{"compound": "NbCsF6", "space_group": "Ama2", "method": "ML-HSE06", "estimated bandgap energy [eV]": 7.6}
{"compound": "Rb4GeTe2As2Se9", "space_group": "C2", "method": "ML-HSE06+D3", "estimated bandgap energy [eV]": 1.9}